Properties predicted by machine learning

Crystal; Functional; Mass density ρm [g cm⁻³]
amorphous As27Ga20S12Te35Se6; an ML model of a learned potential; 4.84